Estimates, from a fitted model

For each compound: ML-estimated coefficient of thermal conductivity [W/m·K]; ML-estimated melting point [K]
CsZnF$_3$ (cesium zinc trifluoride) | 2.01 991
KLi3Se2 | 3.33 1247
Nb3O4 | 5.7 2106
triclinic GeK$_2$Se$_3$ (P$\bar{1}$) | 0.92 856
Ba$_{0.76}$La$_{0.001}$F$_{2.24}$ | 1.66 1011
KNi0.75Pt0.25H3 | 8.7 756
Ga$_{1.4}$N$_{0.6}$Ru | 16.0 1374
KNbO$_5$Si | 2.17 1591
Ca4ErGa3O10 | 2.58 1916
ClSmTe | 1.38 1461
Pd$_3$S$_8$Sb$_{0.06}$Ta$_{1.94}$ | 3.62 1183
Ca$_3$CoGdO$_6$ | 1.99 2020
Lu2SnO4 | 2.70 1885
SbF$_5$ (antimony pentafluoride) | 2.57 374
Cd$_{0.96}$Mg$_{0.04}$Te | 2.98 1259
BiCs$_3$Se$_3$ | 0.446 966
rhombohedral Cs$_2$O$_6$TeZr (R3) | 2.59 1699
BiLaSe | 9.3 1659
Co$_{0.1}$CuS$_4$Sn$_{1.9}$ | 1.28 1004
Ta$_{0.7}$W$_{0.3}$C | 32.0 3487
Cu$_3$P$_7$Sn | 3.26 1040
RuSc$_2$ | 26.8 1569
Zn0.82Be0.18O | 12.9 1997
orthorhombic F$_5$N (Cmc2$_1$) | 1.44 111
hexagonal BMnNb (P$\bar{6}$2m) | 22.1 2254
AuRb$_2$Sb$_2$ | 0.68 883
Hf0.3Ti0.7O2 | 3.27 2117
Sb$_2$Se$_{2.5}$S$_{0.5}$ | 0.88 829
InKO$_2$ | 5.9 1837
NaNbO$_8$P$_2$ | 2.81 1225
LuAs3S9 (Cc) | 1.53 747
SrLa0.2Y1.8S4 | 1.74 1931